Within ML-DFT-r2SCAN, C18H18O5 (space group C2, #5) (remark: without LO-TO splitting) is found to have a maximum zone-center phonon frequency (no LO-TO splitting) of 3233 cm⁻¹.
Within ML-DFT-r2SCAN, Pb2Fe2O5 (space group Pbcn) (remark: without LO-TO splitting) is found to have a maximum zone-center phonon frequency (no LO-TO splitting) of 733 cm⁻¹.
Mg6Ag2Sb3O3 (space group R-3m, #166) was studied in ML-r²SCAN+rVV10 (remark: without LO-TO splitting), where its maximum zone-center phonon frequency (no LO-TO splitting) equals 483 cm⁻¹.
Within ML-r²SCAN+U, CaMnAsO6 (space group P-31c, #163) (remark: without LO-TO splitting) is found to have a maximum zone-center phonon frequency (no LO-TO splitting) of 707 cm⁻¹.
Within ML-r²SCAN+U, TlBaCe2(CO3)4F (space group P6_3/mmc, #194) (remark: without LO-TO splitting) is found to have a maximum zone-center phonon frequency (no LO-TO splitting) of 1525 cm⁻¹.
Within ML-DFT-r2SCAN, Tb2O3 (space group Ia-3, #206) (remark: without LO-TO splitting) is found to have a maximum zone-center phonon frequency (no LO-TO splitting) of 584 cm⁻¹.
Ac2CuO4 (space group I4/mmm, #139) was studied in ML-DFT-r2SCAN (remark: without LO-TO splitting), where its maximum zone-center phonon frequency (no LO-TO splitting) equals 522 cm⁻¹.
Li3Y7Ge2S8 (space group P1) was studied in ML-r²SCAN+rVV10 (remark: without LO-TO splitting), where its maximum zone-center phonon frequency (no LO-TO splitting) equals 379 cm⁻¹.
BaTlSn3H3N2O (space group P2_1/c, #14) was studied in ML-r²SCAN+rVV10 (remark: without LO-TO splitting), where its maximum zone-center phonon frequency (no LO-TO splitting) equals 3042 cm⁻¹.
Within ML-DFT-r2SCAN, La2WO6 (space group P31c) (remark: without LO-TO splitting) is found to have a maximum zone-center phonon frequency (no LO-TO splitting) of 852 cm⁻¹.
Within ML-DFT-r2SCAN, BaBeB4O8 (space group P21) (remark: without LO-TO splitting) is found to have a maximum zone-center phonon frequency (no LO-TO splitting) of 1336 cm⁻¹.
Within ML-DFT-r2SCAN, Y5GaSnN2O8 (space group P-3m1) (remark: without LO-TO splitting) is found to have a maximum zone-center phonon frequency (no LO-TO splitting) of 740 cm⁻¹.